# Neural-network predictions for known or invented materials (not first-principles results)

We ran ML-r²SCAN+rVV10 on AlHgSeTe (P-4m2) and found that its bulk modulus is 41.3 GPa.